# Machine-learning estimates for possibly hypothetical materials (not first-principles results)

ML-DFT-r2SCAN gives Th2Zr10NiPd3 (P1) an E$_{f}$ of -0.29 eV/atom.

ML-DFT-r2SCAN gives Y$_{3}$Mg$_{3}$PdCu$_{2}$ (P$\bar{6}$2m) an E$_{f}$ of -0.35 eV/atom.

ML-DFT-r2SCAN predicts that PaAlC$_{2}$ (P3m1) has an E$_{f}$ of -0.30 eV/atom.

ML-DFT-r2SCAN predicts that Nd$_{2}$SmMgZnSb$_{3}$O$_{14}$ (R$\bar{3}$m) has an E$_{f}$ of -2.53 eV/atom.

ML-DFT-r2SCAN predicts that La$_{2}$(HVO$_{3}$)$_{3}$ (Pnma) has an E$_{f}$ of -2.60 eV/atom.

ML-r2SCAN+rVV10 gives Rb$_{2}$AgVSe$_{4}$ (Fddd) an E$_{f}$ of -1.00 eV/atom.

ML-DFT-r2SCAN gives NbRu$_{6}$Ga (P4/mmm) an E$_{f}$ of -0.12 eV/atom.

ML-DFT-r2SCAN gives Y$_{6}$Cu$_{2}$Ga (Immm) an E$_{f}$ of -0.26 eV/atom.

ML-DFT-r2SCAN predicts that Mn$_{2}$Pd$_{8}$In (C2/m) has an E$_{f}$ of -0.41 eV/atom.

ML-r2SCAN+rVV10 gives Ag$_{2}$BiTe$_{3}$ (Cmcm) an E$_{f}$ of -0.06 eV/atom.

ML-DFT-r2SCAN gives Y4SbO2 (Cmcm) an E$_{f}$ of -2.17 eV/atom.

ML-r2SCAN+rVV10 predicts that Rb$_{2}$PaSnTe$_{4}$ (Pbcm) has an E$_{f}$ of -1.00 eV/atom.